Estimates, from a fitted model

Columns: ML-estimated energy gap [eV]; ML-estimated Debye temperature [kelvin]; ML-estimated bulk modulus [GPa]; ML-estimated volume per atom [Å³]
O11 Se2 V2: 2.4, 396, 39.0, 12.9
Ag1 I1 Tb2 Te3: 1.2, 155, 35.0, 32
Bi3 F1 O4 [#15]: 3.0, 214, 53, 16.5
Fe<sub>1.96</sub>Al<sub>0.04</sub>O<sub>3</sub>: 2.2, 585, 212, 10.1
Ga1.1Cu1.4Se1.6: 1.5, 256, 65, 19.9
HgMnGa4S8: 2.8, 263, 47.2, 22
Ag1 La1 Se2: 1.7, 215, 56, 26
B6 H4 O13 Sr2: 6.7, 463, 57, 9.6